In place of calculations or measurements, all entries below give a machine-learned model's estimate of what the named method would yield. Some random noise has been added.

For the defect-pair binding energy (all species neutral, positive for attraction) of a substitutional F atom directly beside a single Cr interstitial in germanium, ML-estimated HSE06 yields about 2.40 eV.
In the ML-estimated r2SCAN description of Pd(001) deposited over 3.4 H atoms per square nanometre on lithiophosphate-type Li3PO4(010) (remark: not checked against measurements), the work of separation after relaxation is 0.4 J/m2.
At the ML-estimated HSE06 level, the defect-pair binding energy (all species neutral, positive for attraction) for the nearest-neighbour pair of the Pd_Ge substitutional defect and Te at a site normally held by Ge in Ge is 2.2 eV.
Based on ML-estimated r2SCAN, the energy of segregation (dopant at the optimal interface site minus dopant in the semiconductor) for a single Au interstitial located at the SiGe3(001)/amorphous Ta0.8Zr0.2O2.4 boundary (remark: an idealized interface; a learned potential made the glass) is estimated at about -0.78 eV.
For reference, the ML-estimated r2SCAN relaxed adhesion energy (work per area to split the interface, minimized over which surface keeps the impurity) for an overlayer of Ru(0001) on MoO2(010) (tugarinovite structure) with 8.7 atoms/nm² of S at the buried interface (remark: not checked against measurements) is about 0.2 J/m2.
For a system consisting of Bi substituting for O paired with a single Ni interstitial at nearest-neighbour distance in rutile GeO2, the ML-estimated HSE06 neutral-pair binding energy (positive when the pair is more stable than its separate neutral parts) is 2.0 eV.
The table lists the ML-estimated r2SCAN+rVV10 interfacial work of separation (both surfaces relaxed, impurity retained by the one that binds it more strongly) for C40-type VSi2(11-21) covered first with 7.6 atoms of H per square nanometre and then with Ag(111) (remark: this method has passed no lab check, and failed one on pairs that react) as 1.74 J/m².
As for the nearest-neighbour pair of one Cd atom in place of a host Al atom and an interstitial Na atom in α-Al2O3, the complex binding energy (sum of the two neutral formation energies minus that of the neutral pair) with ML-estimated HSE06 comes out at 6.9 eV.
Our ML-estimated HSE06 estimate of the neutral binding energy (referenced to the two isolated neutral defects, positive if pairing is favoured) for the first-neighbour pair formed by an extra W atom on the monolayer and a single Nb adatom in monolayer WSe2 is 0.39 eV.
The interface segregation energy (lowest-energy interface site minus semiconductor bulk site) that ML-estimated r2SCAN assigns to the Hf4CuSi4/Si(001) interface with interstitial Zr (remark: an idealized interface) is about -2.80 eV.
